# Machine-learning estimates

With ML-r²SCAN, we obtain for Sm5YN4 (P2/c) (remark: 4f levels left out) a predicted band gap of 0.00 eV.

With ML-r2SCAN+rVV10, we obtain for TlCuPaTe3 (Cmcm) a predicted band gap of 0.65 eV.

With ML-optB86b-vdW, we obtain for Ca5Ag2 (C2/c) a predicted band gap of 0.00 eV.

Calculations on Ra3Ti2ZnO9 (P-3m1) with ML-r²SCAN yield a predicted band gap of 0.00 eV.

Calculations on Ba9Sr3Y21Cd8Ag7 (P-62m) with ML-r²SCAN yield a predicted band gap of 0.00 eV.

Calculations on Co4PdPt5 (P4/mmm) with ML-r²SCAN yield a predicted band gap of 0.00 eV.

Calculations on Sr3Pt5F12 (P-62m) with ML-r²SCAN yield a predicted band gap of 0.00 eV.

With ML-r²SCAN, we obtain for Hf12Sc5N11 (Ima2) a predicted band gap of 0.00 eV.